Estimates for ideal, clean interfaces

Compound; Functional; Separation work [J m⁻²]
HoHg (100) on a Cr (100) substrate; ML-estimated r2SCAN+rVV10; 2.6